ML-r2SCAN predicts that CuHgMo3SeO10 in Pmc21, no. 26 has a CBM effective mass of 7 m_0.